Surrogate-model predictions

| compound | method | remark | result |
|---|---|---|---|
| PtSn(101̄0) on BaSrTi₂O₆(110) [perovskite (100)] | estimated r2SCAN+rVV10 | this method failed a lab check: work of separation | ideal work of separation (W_sep) 1 J/m^2 |
| ScSb(100) on Nb₄N₅(100) | estimated r2SCAN+rVV10 | - | ideal work of separation (W_sep) 1.5 J/m^2 |
| Cu₃TaTe₄(100) on KTaO₃(110) | estimated r2SCAN+rVV10 | - | ideal work of separation (W_sep) 0.7 J/m^2 |
| TaB(001) on NiSi(111) | estimated r2SCAN+rVV10 | - | ideal work of separation (W_sep) 4.4 J/m^2 |
| I4/mmm Y2BiO2(101) on Cmcm Pd3S(001) | estimated r2SCAN+rVV10 | - | ideal work of separation (W_sep) 1.9 J/m^2 |
| Fm-3m Rh(111) on R-3m ScAlCO(01-12) | estimated r2SCAN+rVV10 | this method failed a lab check: work of separation | ideal work of separation (W_sep) 2 J/m^2 |
| P63/mmc Na3Sb(10-10) on R3m InSe(0001) | estimated r2SCAN+rVV10 | - | ideal work of separation (W_sep) 0.3 J/m^2 |
| Fddd Ag2SO4(011) on Fm-3m SrF2(110) | estimated r2SCAN+rVV10 | - | ideal work of separation (W_sep) 0.8 J/m^2 |
| Cu(100) on PdAs₂(110) | estimated r2SCAN+rVV10 | - | ideal work of separation (W_sep) 2.1 J/m^2 |
| Xe(111) on Ag₂O₃(010) | estimated r2SCAN+rVV10 | - | ideal work of separation (W_sep) 0.3 J/m^2 |
| Ti₂AlN(101̄0) on TbPO₄(100) | estimated r2SCAN+rVV10 | this method failed a lab check: work of separation | ideal work of separation (W_sep) 0.8 J/m^2 |
| Fm-3m YSb(100) on Fd-3m YNi2(111) | estimated r2SCAN+rVV10 | - | ideal work of separation (W_sep) 1.9 J/m^2 |
| RuB₂(001) on AgScSe₂(101̄2) | estimated r2SCAN+rVV10 | this method failed a lab check: work of separation | ideal work of separation (W_sep) 2.1 J/m^2 |
| Cr₃C₂(100) on Ca₃WO₆(001) | estimated r2SCAN+rVV10 | this method failed a lab check: work of separation | ideal work of separation (W_sep) 2.1 J/m^2 |
| I-42d ZnSnP2(110) on R-3m KHoS2(10-14) | estimated r2SCAN+rVV10 | - | ideal work of separation (W_sep) 0.6 J/m^2 |
| TiC(100) on KPrTe₂(101̄4) | estimated r2SCAN+rVV10 | this method failed a lab check: work of separation | ideal work of separation (W_sep) 0.6 J/m^2 |
| Sr(001)/ZnWO₄(010) | estimated r2SCAN+rVV10 | this method failed a lab check: a work of adhesion's change between two substrates | separation work 1.4 J/m^2 |
| ZrSi₂(021) on Fe₃Al(110) | estimated r2SCAN+rVV10 | - | ideal work of separation (W_sep) 3.3 J/m^2 |
| TiGe₂(111) on BaPd(010) | estimated r2SCAN+rVV10 | - | ideal work of separation (W_sep) 1.5 J/m^2 |
| P63/mmc Ho(0001) on Pnma Sr2Ge(001) | estimated r2SCAN+rVV10 | this method failed a lab check: work of separation | ideal work of separation (W_sep) 1.4 J/m^2 |
| Pd(111) on WB(001) | estimated r2SCAN+rVV10 | - | ideal work of separation (W_sep) 4.3 J/m^2 |
| Nd₂O₂S(0001) on WSe₂(0001) | estimated r2SCAN+rVV10 | - | ideal work of separation (W_sep) 0.3 J/m^2 |
| Zr₅Te₄(100) on K₂O(110) | estimated r2SCAN+rVV10 | this method failed a lab check: work of separation | ideal work of separation (W_sep) 0.9 J/m^2 |
| LaS(100) on InP(100) | estimated r2SCAN+rVV10 | this method failed a lab check: work of separation | ideal work of separation (W_sep) 1.5 J/m^2 |
| CaAg(111) on Cd(101̄1) | estimated r2SCAN+rVV10 | - | ideal work of separation (W_sep) 1.6 J/m^2 |
| W(110)/LiAlO₂(100) | estimated r2SCAN+rVV10 | this method failed a lab check: a work of adhesion's change between two substrates | separation work 1.2 J/m^2 |
| SiSe₂(100) on SnO₂(101) | estimated r2SCAN+rVV10 | - | ideal work of separation (W_sep) 0.3 J/m^2 |
| P6/mmm YbSi2(10-11) on Fm-3m Al(110) | estimated r2SCAN+rVV10 | - | ideal work of separation (W_sep) 1.5 J/m^2 |
| Pm-3m SrMg(100) on Pm-3m Mg3NF3(100) | estimated r2SCAN+rVV10 | this method failed a lab check: work of separation | ideal work of separation (W_sep) 1.2 J/m^2 |
| Ti₂InN(0001) on Mo₂C(111) | estimated r2SCAN+rVV10 | - | ideal work of separation (W_sep) 4.5 J/m^2 |
| tetragonal GeO₂(110) on MgPSe₃(0001) | estimated r2SCAN+rVV10 | - | ideal work of separation (W_sep) 0.3 J/m^2 |
| Mg(0001) on RuGa₂(010) | estimated r2SCAN+rVV10 | this method failed a lab check: work of separation | ideal work of separation (W_sep) 2.2 J/m^2 |